Machine-learning estimates, not calculations

crystal; functional; remark; work of separation W_sep [J/m2]
YCu₅(10-10) (P6/mmm)/SrHg(111) (Pm-3m); surrogate r2SCAN+rVV10; -; 1.83
copper indium sulfide (110) (I-42d)/bismuth sulfide (100) (Pnma); surrogate r2SCAN+rVV10; -; 0.45
argon(110) (Fm-3m)/Ca₃Ti₂O₇(110) (Cmc2₁); surrogate r2SCAN+rVV10; -; 0.15
BaHfN₂(001) (P4/nmm)/scandium phosphate (110) (I4₁/amd); surrogate r2SCAN+rVV10; -; 0.64
titanium(10-10) (P6₃/mmc)/Li₂PdO₂(001) (Immm); surrogate r2SCAN+rVV10; this method failed a lab check: work of separation; 4.56
aluminum fluoride (01-12) (R-3c)/Ag₂BaGeS₄(001) (I-42m); surrogate r2SCAN+rVV10; -; 0.86
zirconium silicon selenide (001) (P4/nmm)/Ga₂AsP(001) (P-4m2) [zincblende (100)]; surrogate r2SCAN+rVV10; this method failed a lab check: work of separation; 0.29
Ir(111) on PtSi(210) (MnP structure); surrogate r2SCAN+rVV10; this method has passed no lab check, and failed one on pairs that react; 3.61
Fm-3m Ir(111) on I-43d Y2C3(110); surrogate r2SCAN+rVV10; -; 3.5
titanium disilicide (001) (Fddd)/copper(I) iodide (0001)B (P6₃mc); surrogate r2SCAN+rVV10; this method failed a lab check: work of separation; 1.11
copper(111) on top of tungsten disilicide (101) (molybdenum disilicide type); surrogate r2SCAN+rVV10; this method has passed no lab check, and failed one on pairs that react; 3.38
P4/mcc NbTe4(110) on I4/m Ti5Se4(100); surrogate r2SCAN+rVV10; -; 1.06